Rough figures, taken from calculations and perturbed at random

ZB indium(III) phosphide, selenium on the phosphorus site paired with phosphorus on the indium site (Se_P–P_In) by approximate HSE06 => binding energy of the complex (P_In (q = 0) + Se_P (q = +1) ⇌ (P_In–Se_P) (q = +1), energy released on pairing) 0.91 eV
zircon-type hafnium orthosilicate, silicon on the hafnium site paired with lanthanum on the hafnium site (Si_Hf–La_Hf) by approximate HSE06 (remark: the host may rearrange around Si_Hf(+2)) => binding energy of the complex (Fermi level at the valence band maximum, energy released on pairing) 0.5 eV
baddeleyite (zirconium dioxide), lanthanum on the zirconium site paired with germanium on the zirconium site (La_Zr–Ge_Zr) by approximate HSE06 => binding energy of the complex (Ge_Zr (q = 0) + La_Zr (q = -1) ⇌ (Ge_Zr–La_Zr) (q = -1), energy released on pairing) 0.56 eV
4H-silicon carbide, titanium on the silicon site paired with carbon on the silicon site (Ti_Si–C_Si) by approximate HSE06 => binding energy of the complex (C_Si (q = 0) + Ti_Si (q = 0) ⇌ (C_Si–Ti_Si) (q = 0), energy released on pairing) 0.24 eV
zinc-blende gallium(III) phosphide in F4̄3m, tellurium on the phosphorus site paired with silicon on the gallium site (Te_P–Si_Ga) by approximate HSE06 => binding energy of the complex (Si_Ga (q = +1) + Te_P (q = +1) + 2 e⁻ ⇌ (Si_Ga–Te_P) (q = 0), energy released on pairing) 0.57 eV
monoclinic hafnia in P2₁/c, nitrogen on the oxygen site paired with calcium on the hafnium site (N_O–Ca_Hf) by approximate HSE06 (remark: the host may rearrange around Ca_Hf(0); the host may rearrange around N_O(+3)) => binding energy of the complex (Ca_Hf (q = 0) + N_O (q = +3) ⇌ (Ca_Hf–N_O) (q = +3), energy released on pairing) 2.06 eV
ZnTe in F-43m, N on Te's site next to a vacancy of Zn by approximate HSE06 (remark: N_Te–v_Zn can rearrange into a lower defect) => binding energy of the complex (N_Te (q = -1) + V_Zn (q = 0) + h⁺ ⇌ (N_Te–V_Zn) (q = 0), energy released on pairing) 0.09 eV
zinc-blende gallium(III) arsenide, selenium on the arsenic site paired with beryllium on the gallium site (Se_As–Be_Ga) by approximate HSE06 => binding energy of the complex (Be_Ga (q = -1) + Se_As (q = +1) ⇌ (Be_Ga–Se_As) (q = 0), energy released on pairing) 0.47 eV
cubic boron arsenide in F4̄3m, silicon on the arsenic site paired with silicon on the arsenic site (Si_As–Si_As) by approximate HSE06 => binding energy of the complex (Si_As (q = -1) + Si_As (q = -1) ⇌ (Si_As–Si_As) (q = -2), energy released on pairing) -0.45 eV
α-aluminum oxide in R3̄c, missing oxygen atom paired with chlorine on the oxygen site (V_O–Cl_O) by approximate HSE06 => binding energy of the complex (neutral pair from neutral constituents, energy released on pairing) 2.3 eV
wurtzite aluminum nitride, zinc on the aluminum site paired with hafnium on the aluminum site (Zn_Al–Hf_Al) by approximate HSE06 => binding energy of the complex (Fermi level at the valence band maximum, energy released on pairing) 0.12 eV
alpha-quartz silicon dioxide, potassium in an interstitial position paired with germanium on the silicon site (Kᵢ–Ge_Si) by approximate HSE06 (remark: the host may rearrange around Ge_Si–K_i(-1); the host may rearrange around K_i(-1)) => binding energy of the complex (Ge_Si (q = 0) + Kᵢ (q = -1) ⇌ (Ge_Si–Kᵢ) (q = -1), energy released on pairing) 3 eV
2H-molybdenum disulphide in P6₃/mmc, missing sulfur atom paired with chlorine on the sulfur site (V_S–Cl_S) by approximate HSE06 (remark: Cl_S–v_S(+1) has its parts in two layers) => binding energy of the complex (Fermi level at the valence band maximum, energy released on pairing) 0.08 eV
B3 aluminum arsenide, oxygen on the arsenic site paired with carbon on the arsenic site (O_As–C_As) by approximate HSE06 => binding energy of the complex (C_As (q = -1) + O_As (q = -1) ⇌ (C_As–O_As) (q = -2), energy released on pairing) 0.11 eV
β-Ga2O3 in C2/m, Ge on Ga's site next to S on O's site by approximate HSE06 => binding energy of the complex (neutral pair from neutral constituents, energy released on pairing) -0.32 eV
wurtzite zinc(II) oxide in P6₃mc, zinc–oxygen divacancy (V_Zn–V_O) by approximate HSE06 => binding energy of the complex (V_O (q = +2) + V_Zn (q = -2) ⇌ (V_O–V_Zn) (q = 0), energy released on pairing) 2.77 eV